# Neural-network predictions for known or invented materials (not calculations)

| Formula | Space group | Case | Method | Remark | Result |
|---|---|---|---|---|---|
| antiperovskite K₃OI | - | O-site Zn (Zn_O) | ML-HSE06 hybrid DFT | further charges may be stable | transition level above valence band (+1/0) 1.79 eV |
| In₂Ti₅ | C2/c | - | ML-r2SCAN meta-GGA | - | shear modulus 45.4 GPa |
| Hg₃Zn₃HfK₈F₁₈ | Pc | - | ML-r2SCAN meta-GGA | without LO-TO splitting | highest zone-center phonon 515 cm-1 |
| C | P63/mmc | dilute Nb solute | ML-r2SCAN+rVV10 | - | heat of solution from its element 4.83 eV |
| TaIr6Ge | Pm-3 | (321) surface | ML-r2SCAN meta-GGA | - | surface energy 2.58 J/m2 |
| NbCrN on top of 6H-SiC(0001̄) | - | - | ML-r2SCAN meta-GGA | - | interface energy 0.46 J/m² |
| Sn₄Ga₂ZnMg₃P₁₀ | P4̄2m | - | ML-HSE06 hybrid DFT | - | estimated band gap 1.74 eV |
| ZnY₂O₄(311) | C2/m | - | ML-r2SCAN meta-GGA | - | surface energy 0.88 J/m2 |
| Ta3Cd4Hg3Se7I9 | Cc | - | ML-r2SCAN+rVV10 | - | bulk modulus 16.6 GPa |
| amorphous SiO2/HfO2 with an oxide layer of 75% Na and 25% Ba | - | - | ML-r2SCAN meta-GGA | a learned potential made the glass; this method failed a lab check; the HfO2 is largely crystalline | threshold shift -1.575 V |
| Re3Ge4Se3 | Im-3m | - | ML-HSEsol | without LO-TO splitting | highest zone-center phonon 298 cm-1 |
| HfMn₂O₄ | P4₃22 | - | ML-r2SCAN+U and HSE06 | - | electronic permittivity 3.89 |